Provenance: each value below was estimated by a machine-learned model emulating the named method, and none was calculated or measured. Some random noise has been added.

The table lists the surrogate r2SCAN minimum segregation energy (interface minus semiconductor interior, at the most favourable site) for Ag at an interstitial site at the plane of contact between TiPt8 (relaxed from COD 1522696) and Si(110) (remark: an idealized interface) as -2.41 eV.
The table lists the surrogate r2SCAN best-site segregation energy for a single N atom replacing Ge at the Ge(001) face beneath a layer of NbN (remark: an idealized interface) as about -1.8 eV.
For the Al interstitial at the Si(111) face beneath a layer of Er (hcp) (remark: an idealized interface), we find the surrogate r2SCAN best-site segregation energy (interface minus semiconductor interior) to be -3.5 eV.
In the surrogate r2SCAN description of F at an interstitial site located at the Ge(110)/Ru boundary (remark: an idealized interface), the segregation energy is -1.1 eV.
The surrogate r2SCAN functional places the bulk-to-interface segregation energy for the Hf interstitial placed at the FeGe-on-Ge(110) interface (remark: an idealized interface) at -4.1 eV.
The minimum segregation energy (interface minus semiconductor interior, at the most favourable site) that surrogate r2SCAN assigns to a single Mg atom replacing Si at the interface that Si(110) forms with Ca5Ge3 (remark: an idealized interface) is about -2.8 eV.
Here the segregation energy (negative when the best interface site is more stable than a site inside the semiconductor) for interstitial O sitting between the Yb3Ge5 film and the Si(111) surface (remark: an idealized interface) is given by surrogate r2SCAN as -2.04 eV.
Density functional theory with surrogate r2SCAN puts the dopant segregation energy for the B_Si substitutional defect at the interface that SiGe(001) forms with CaSi (CrB type) (remark: an idealized interface) at about -0.1 eV.
Evaluating the segregation energy (best interface site versus semiconductor bulk, negative values favour pile-up) for a single Nb interstitial where Ru (hcp) meets SiGe(001) (remark: an idealized interface) with surrogate r2SCAN gives -2.89 eV.
Modelling interstitial vanadium placed at the YPt2-on-Si(110) interface (remark: an idealized interface) with surrogate r2SCAN, one finds that the interfacial segregation energy (energy at the preferred interface site, taking the semiconductor interior as zero) is about -1.9 eV.
For reference, the surrogate r2SCAN segregation energy for Sb on the Si sublattice where YB12 meets Si(110) (remark: an idealized interface) is about -0.7 eV.
System: an interface between Zr5Ge3 and Si(111) containing one Zr atom in an interstitial position (remark: an idealized interface); functional: surrogate r2SCAN; segregation energy: -2.39 eV.
